# ML estimates for possibly hypothetical materials (not calculations)

Ca₃AlCuGe₂Pt₂ [Pbcm] by ML-r²SCAN → formation energy -0.83 eV/atom
O₄Cu₅Ge [P1̄] by ML-r²SCAN → plasma frequency 1.58 eV
Rb2AuH [Fm-3m] by ML-r²SCAN → formation energy -0.20 eV/atom
MgAg₂Ge(211) surface [Fm3̄m] by ML-r²SCAN → work function 4.20 eV
melt-quenched amorphous W–Si–H (32 at.% W, 59 at.% Si and 9 at.% H, 2.672 g/cm3) by ML-r²SCAN (remark: a learned potential made the glass) → static dielectric constant 18.3
PtSn₂ on top of 6H-SiC(0001̄) by ML-r2SCAN with HSE06 band edges (remark: this method failed a lab check) → electron barrier 1.13 eV
Li₂SiO₃ [Cmc2₁] by ML-r²SCAN → electronic permittivity by r2SCAN 2.57
P63/mmc Zr(0001) on R-3m SnSb2Te4(0001), fit 2 by ML-r2SCAN+rVV10 (remark: this method failed a lab check) → work of separation 2.05 J/m²
V₃CrTe₃Se₂S [P2₁] by ML-r2SCAN+rVV10 → predicted band gap 0.00 eV
SrLa₆TbCr₆N₁₄(101̄1) surface [R3̄] by ML-r²SCAN → surface energy 1.30 J/m2
1L ZrS₃/Pd(100) by ML-r2SCAN+rVV10 → unrelaxed work of separation 2.33 J/m²
Ca₂Pt₃O₈ [C2/m] by ML-r²SCAN → mean lattice thermal conductivity with one isotope of each element at 300 K by the Boltzmann equation in r2SCAN 19.6 W/(m K)